Surrogate-model predictions

Crystal & System & Functional & Remark & Result \\
\hline
cassiterite (tin(IV) oxide) & Li-Al pair (Li$_{\mathrm{i}}$–Al$_{\mathrm{Sn}}$) & surrogate hybrid DFT (HSE06) & - & pair binding energy (Al$_{\mathrm{Sn}}^{0}$ + Li$_{\mathrm{i}}^{+1}$ ⇌ (Al$_{\mathrm{Sn}}$-Li$_{\mathrm{i}}$)$^{+1}$, energy cost of separating the pair) 0.32 eV \\
wurtzite gallium mononitride & N-vacancy pair (N$_{\mathrm{i}}$–v$_{\mathrm{Ga}}$) & ML-hybrid DFT (HSE06) & shallow levels aren't counted & charge-state transition level (0/+1) referenced to the VBM 1.08 eV \\